Machine-learning estimates for materials that may not exist (not simulated directly)

* orthorhombic intermetallic Ta2VAl6Ga3 [Immm]: ML-r2SCAN estimated energy gap 0.00 eV
* PrNb2B6 [Immm], neutral Nb vacancy, Nb-rich: ML-r2SCAN formation energy E_f 3.03 eV
* Y3Al5O12 [Ia-3d], Zr on Y's site: ML-DD-RSH-CAM (remark: further charges may be stable) (+/0) CTL above the VBM 6.11 eV
* amorphous As34Sb6Si60: ML-HSE06 (remark: a learned potential made the glass) estimated E_gap (excl. tail states) 1.90 eV
* SrCaMnS3 [Pnma]: ML-r2SCAN conduction-band effective mass 0.83 m_0
* Ni (111)/MoSi-terminated Mo3Si (001) stack: ML-r2SCAN+rVV10 (remark: this method failed a lab check) ideal work of separation (W_sep) 4.28 J m-2
* glassy AlLaYHfOxNy (Al:La:Y:Hf = 53:19:18:10, O:N = 89:11): ML-r2SCAN+rVV10 (remark: a learned potential made the glass) elastic modulus 118 GPa
* F-43m CuI(100) on C2/m NbSb2(001): ML-r2SCAN+rVV10 (remark: this method failed a lab check) separation work 1.42 J m-2
* trigonal Ti12V6Fe2Re4N3 [P3]: ML-r2SCAN ħω_p 1.91 eV
* MgTiIrAl [F-43m], at 300 K: ML-r2SCAN+rVV10 isotopically pure κph 11.7 W/m-K
* trigonal CrSnAsO6 [P312]: ML-r2SCAN+U and HSE06 ε_inf 4.24
* ZrO(NO2)2 [Imm2]: ML-r2SCAN ε_inf 3.17
* monoclinic Sr2MgAg3H6F3 [P21]: ML-r2SCAN+rVV10 effective mass of holes 0.93 m_0
* In0.125Ga0.875N/In0.25Al0.125Ga0.625N on Al0.1875Ga0.8125N(0001): ML-HSE06 + SOC (remark: this method failed a lab check) conduction band offset Ec(In0.25Al0.125Ga0.625N) − Ec(In0.125Ga0.875N) -0.16 eV
* MgAg (100) contact to hexagonal CdSe (11-20): ML-r2SCAN+rVV10 with HSE06 band edges (remark: this method failed a lab check) barrier height ΦBn -0.13 eV
* a-Cu0.54Co0.24Ca0.22: ML-r2SCAN (remark: a learned potential made the glass) formation energy E_f 0.09 eV/atom